ML estimates for known or invented materials (not simulated directly)

With ML-r2SCAN+rVV10 with HSE06 band edges, we obtain for Cr(110) on Y2SiO5(−111) (X2 oxyorthosilicate structure) a barrier height Φ_Bn of 2.39 eV.